To the reader: each result here is what a machine-learned model estimates the named functional would give, not a calculation or measurement. Some random noise has been added.

Based on ML-predicted r2SCAN, the separation energy per unit area (after relaxation, impurity kept on the side that minimizes the energy) for the Pb(111)/B-ended aluminium diboride-type TaB2(0001) interface after the addition of B at 6.7 atoms per nm² (remark: not checked against measurements) is estimated at about 0.6 J/m2.
Going by ML-predicted r2SCAN+rVV10, the interfacial work of separation for the Rh(111)-on-HfO2(001) (tetragonal zirconia structure) interface carrying P at a coverage of 0.83 ML (remark: this method failed a lab check: a work of adhesion's change between two substrates) should be 0.49 J/m2.
Density functional theory with ML-predicted r2SCAN+rVV10 puts the separation energy per unit area (after relaxation, impurity kept on the side that minimizes the energy) for LaB6(111) (calcium hexaboride structure) coated with K(110), with B at 4.00 monolayer coverage at the boundary (remark: this method has passed no lab check, and failed one on pairs that react) at 1.45 J/m2.
Property: interfacial work of separation; system: the AgMg(110)/Mg-ended MgB2(0001) (aluminium diboride structure) junction incorporating 4.5e14 N atoms per square centimetre (remark: this method has passed no lab check, and failed one on pairs that react); ML-predicted r2SCAN+rVV10 value: 2.6 J/m².
System: interstitial B with Pd at an interstitial site as its nearest neighbour in SiGe; functional: ML-predicted HSE06; association energy (energy released on pairing, with all species neutral): about 1.19 eV.
